Task: estimate the ML-hybrid DFT (HSE06) result for CaAg<sub>3</sub>S<sub>3</sub> (calcium silver sulfide) (R-3).
Answer: predicted VBM–CBM gap 0.00 eV

Task: estimate the ML-hybrid DFT (HSE06) result for Pr<sub>2</sub>NbO<sub>8</sub>As (I4/m) (remark: 4f levels left out).
Answer: predicted VBM–CBM gap 5.49 eV

Q: What does ML-DD-r²SCANH with spin-orbit coupling give for ZnSiP<sub>2</sub> (zinc silicon phosphide) (I-42d)?
A: The predicted VBM–CBM gap is 2.04 eV.

Q: What does ML-hybrid DFT (HSE06) give for Pb<sub>6</sub>AgCs<sub>2</sub>Se<sub>4</sub>I<sub>9</sub> (Pnna)?
A: The predicted VBM–CBM gap is 2.26 eV.

Task: estimate the ML-hybrid DFT (HSE06) result for MnSnVO<sub>6</sub> (manganese tin vanadium oxide) (P2<sub>1</sub>2<sub>1</sub>2).
Answer: predicted VBM–CBM gap 1.93 eV

Task: estimate the ML-hybrid DFT (HSE06) result for Fr2AgAuCl6 (I4/mmm).
Answer: predicted VBM–CBM gap 1.08 eV

Q: What does ML-hybrid DFT (HSE06) give for SrCrP2O7 (P-1)?
A: The predicted VBM–CBM gap is 4.44 eV.

Task: estimate the ML-hybrid DFT (HSE06) result for Se<sub>18</sub>H<sub>18</sub>N<sub>2</sub>S<sub>2</sub> (Cc).
Answer: predicted VBM–CBM gap 2.44 eV

Q: What does ML-hybrid DFT (HSE06) give for C<sub>13</sub>H<sub>21</sub>ClN<sub>2</sub>O (P-1)?
A: The predicted VBM–CBM gap is 4.65 eV.

Task: estimate the ML-hybrid DFT (HSE06) result for Mg5V2As3O17 (P21/c).
Answer: predicted VBM–CBM gap 3.37 eV

Task: estimate the ML-hybrid DFT (HSE06) result for CsV<sub>3</sub>O<sub>6</sub> (cesium vanadium oxide) (C2/c).
Answer: predicted VBM–CBM gap 2.00 eV

Task: estimate the ML-hybrid DFT (HSE06) result for Sn<sub>3</sub>Cd<sub>3</sub>Zn<sub>3</sub>BeO<sub>10</sub> (P-1).
Answer: predicted VBM–CBM gap 2.07 eV